Compound  Theory  GB segregation free energy [eV]
Be-doped Pt at 400 K  ML-r2SCAN meta-GGA  -0.42